ML-r2SCAN+rVV10 gives Au(001) on TiSi-ended Ti5Si3(10−11) (Mn5Si3 structure) (remark: this method failed a lab check) an ideal work of separation of 3.24 J/m².
ML-r2SCAN+rVV10 gives the Re(0001)/TiSi(210) interface (remark: this method failed a lab check) an ideal work of separation of 4.21 J/m².
ML-r2SCAN+rVV10 gives the Al(001)/IrSi(011) interface (remark: this method failed a lab check) an ideal work of separation of 2.68 J/m².
ML-r2SCAN+rVV10 gives Al(111) on TiC(001) (rock salt structure) (remark: this method failed a lab check) an ideal work of separation of 2.14 J/m².
ML-r2SCAN+rVV10 predicts that the Hf(0001)/LaPO4(010) interface (remark: this method failed a lab check) has an ideal work of separation of 1.18 J/m².
ML-r2SCAN+rVV10 predicts that the Ag(111)/TaB(111) interface (remark: this method failed a lab check) has an ideal work of separation of 2.57 J/m².
ML-r2SCAN+rVV10 gives the Bi(0001)/MoSi-terminated Mo3Si(001) interface (remark: this method failed a lab check) an ideal work of separation of 1.58 J/m².
ML-r2SCAN+rVV10 gives CoAl(110) on TiAl-ended Ti3AlN(111) (antiperovskite structure) (remark: this method failed a lab check) an ideal work of separation of 4.61 J/m².
ML-r2SCAN+rVV10 predicts that the Rh(001)/LiGaO2(100) interface (remark: this method failed a lab check) has an ideal work of separation of 2.23 J/m².
ML-r2SCAN+rVV10 gives the Pd(001)/BaO-terminated BaTiO3(001) interface (remark: this method failed a lab check) an ideal work of separation of 0.96 J/m².
ML-r2SCAN+rVV10 predicts that the Re(0001)/TiB(210) interface (remark: this method failed a lab check) has an ideal work of separation of 4.90 J/m².
ML-r2SCAN+rVV10 gives W(110) on LaGaO3(120) (orthorhombic perovskite structure) (remark: this method failed a lab check) an ideal work of separation of 2.12 J/m².
ML-r2SCAN+rVV10 predicts that the Fe(110)/NiSi(210) interface (remark: this method failed a lab check) has an ideal work of separation of 3.80 J/m².
ML-r2SCAN+rVV10 predicts that Ba(110) on LaAlO3(10−14) (rhombohedral perovskite structure) (remark: this method failed a lab check) has an ideal work of separation of 1.02 J/m².
ML-r2SCAN+rVV10 predicts that the Sr(001)/ZnTiO3(0001) interface (remark: this method failed a lab check) has an ideal work of separation of 2.06 J/m².
ML-r2SCAN+rVV10 predicts that the Co(0001)/VSi-terminated V3Si(001) interface (remark: this method failed a lab check) has an ideal work of separation of 4.42 J/m².